CaMg5As4 [P-3m1] was studied in ML-DFT (r2SCAN), where its G-modulus equals 31 GPa.
HfMg2Fe3Sb6 [Cm, #8] was studied in ML-DFT (r2SCAN), where its G-modulus equals 29 GPa.
Within ML-DFT (PBEsol), Zr7Sn [Fm-3m] is found to have a G-modulus of 37 GPa.
Within ML-r2SCAN+rVV10, La4SmTi2BrO11 [P-1, #2] is found to have a G-modulus of 49 GPa.